Estimated by a model fitted to DFT

{"compound": "film of CdS (100) [F4̄3m] on Li₂S (110) [Fm3̄m]", "method": "estimated r2SCAN+rVV10", "work of interfacial separation [J m⁻²]": 0.6}
{"compound": "Pm-3m ZrIr3(100) on P21/m HfTe3(001)", "method": "estimated r2SCAN+rVV10", "work of interfacial separation [J m⁻²]": 2.3}